All values below are estimates from a machine-learned model of what the named method would give, not calculations or measurements. Some random noise has been added.

Surrogate r2SCAN | Pt3Sn(111) on O-ended PdCoO2(0001) (delafossite structure) with 11.2 atoms/nm² of S where the two meet (remark: not checked against measurements) | relaxed adhesion energy (work per area to split the interface, minimized over which surface keeps the impurity) | about 0.1 J/m2
System: the nearest-neighbour configuration of interstitial Ta and a single Pt interstitial in SiGe, ordered as zinc blende (the real alloy is random); functional: surrogate HSE06; pair binding energy (energy of the isolated neutral defects minus that of the neutral pair): 1.05 eV.
If surrogate HSE06 is used for the first-neighbour pair formed by substitutional Pd on the Ga site and a single Ti interstitial in GaAs (F-43m), the resulting complex binding energy (sum of the two neutral formation energies minus that of the neutral pair) is 1.8 eV.
For the energy of segregation (dopant at the optimal interface site minus dopant in the semiconductor) for a single Mn interstitial placed at the In (body-centred tetragonal)-on-Ge(110) interface (remark: an idealized interface), the surrogate r2SCAN value is -1.8 eV.
Surrogate HSE06 | a defect pair in germanium with S at an interstitial site next to an interstitial S atom | neutral-state binding energy | about 0.9 eV
The value we adopt for the surrogate r2SCAN work of adhesion (energy per area to part the interface into relaxed surfaces, leaving the impurity where the energy is lower) of Pt3Sn(111) on PbO(001) (litharge structure) with an amount of Cl equivalent to 1/2 ML trapped beneath the film (remark: not checked against measurements) is about 0.2 J/m2.
For a complex of one Ca atom in place of a host Ge atom and a single Hf interstitial at nearest-neighbour separation in SiGe (F-43m), we find the surrogate HSE06 binding energy (cost of moving the two defects far apart, all species neutral) to be 2.38 eV.
The interfacial work of separation (both surfaces relaxed, impurity retained by the one that binds it more strongly) that surrogate r2SCAN assigns to NiAl(110) bonded to Sc-ended ScB2(11-21) (aluminium diboride structure) with Ti at 0.43 monolayer coverage in between (remark: not checked against measurements) is about 3.1 J/m².
Entry for a single Ta interstitial at the amorphous TiO2/Si(001) interface (remark: an idealized interface; a learned potential made the glass): surrogate r2SCAN interfacial dopant segregation energy = -0.5 eV.
In the case of the Pt interstitial in the first coordination shell of one Bi atom in place of a host O atom in anatase TiO2, the neutral-pair binding energy from surrogate HSE06 is about 3.5 eV.
What does surrogate HSE06 give for the total binding energy (energy released on assembling the neutral cluster from isolated neutral defects) of a cluster of two Bi and one Zn substituted next to a vacancy in Ge? 4.57 eV.
We consider the Bi-on-Si substitution placed at the Sr-on-SiGe(001) interface (remark: an idealized interface), for which the surrogate r2SCAN interfacial segregation energy is -1.7 eV.
The surrogate HSE06 functional places the pair binding energy (neutral charge states, negative if unbound) for the Au adatom adjacent to Na at a site normally held by Te in monolayer MoTe2 at 1.9 eV.
At the surrogate r2SCAN level, the relaxed work of separation (cost per unit area of detaching the film, with the impurity on the more favourable face) for the interface between Co(0001) and VB(111) (CrB structure) containing 4.3e14 atoms/cm² of H (remark: not checked against measurements) is 4.83 J/m2.
Based on surrogate r2SCAN, the segregation energy (dopant energy at the best interface site minus that inside the semiconductor) for Zn substituting for Ge at the buried interface of Bi-covered Ge(001) (remark: an idealized interface) is estimated at -0.4 eV.
